Estimates for ideal, clean interfaces

Calculations on TlAgTe(001) with a B(10-11) overlayer with estimated r2SCAN+rVV10 yield an interfacial work of separation of 1.73 J/m^2.
Calculations on BaO(100) with a NbP(103) overlayer with estimated r2SCAN+rVV10 (remark: this method failed a lab check: work of separation) yield an interfacial work of separation of 0.88 J/m^2.
Calculations on Ba2ZnN2(101) with a TmAu(100) overlayer with estimated r2SCAN+rVV10 (remark: this method failed a lab check: work of separation) yield an interfacial work of separation of 1.3 J/m^2.
Calculations on PrOCl(001) with a GaAs(110) overlayer with estimated r2SCAN+rVV10 yield an interfacial work of separation of 0.24 J/m^2.
Calculations on TiAl(101) on LiYF4(112) (scheelite structure) with estimated r2SCAN+rVV10 (remark: this method failed a lab check: a work of adhesion's change between two substrates) yield an interfacial work of separation of 0.65 J/m^2.
Calculations on Zr3O(10-11) with a NdCd(100) overlayer with estimated r2SCAN+rVV10 yield an interfacial work of separation of 2.69 J/m^2.
Calculations on In(110) with a TiSi(210) overlayer with estimated r2SCAN+rVV10 yield an interfacial work of separation of 1.48 J/m^2.
With estimated r2SCAN+rVV10, we obtain for Bi(0001) on top of CdF2(110) (remark: this method failed a lab check: a work of adhesion's change between two substrates) an interfacial work of separation of 0.48 J/m^2.
Calculations on rhombohedral CuAlO2(11-20) with a Hf3AlN(001) overlayer with estimated r2SCAN+rVV10 (remark: this method failed a lab check: work of separation) yield an interfacial work of separation of 2.03 J/m^2.
Calculations on LiTl(110) with a TiAl3(101) overlayer with estimated r2SCAN+rVV10 yield an interfacial work of separation of 1.89 J/m^2.
With estimated r2SCAN+rVV10, we obtain for Im-3m Li(110) on Fm-3m NbN(100) an interfacial work of separation of 1.7 J/m^2.
With estimated r2SCAN+rVV10, we obtain for BaAg2(121) with a Tm(0001) overlayer an interfacial work of separation of 1.8 J/m^2.
Calculations on Bi3Se4(0001) with a Nb3Sn(100) overlayer with estimated r2SCAN+rVV10 yield an interfacial work of separation of 2.66 J/m^2.
Calculations on I4/mmm MoSi2(001) on I4/mcm RbN3(001) with estimated r2SCAN+rVV10 (remark: this method failed a lab check: work of separation) yield an interfacial work of separation of 0.99 J/m^2.
With estimated r2SCAN+rVV10, we obtain for Sn(100) on top of Cu2O(111) (remark: this method failed a lab check: a work of adhesion's change between two substrates) an interfacial work of separation of 1.26 J/m^2.
With estimated r2SCAN+rVV10, we obtain for I41md NbP(103) on Fm-3m PmPo(100) an interfacial work of separation of 1.49 J/m^2.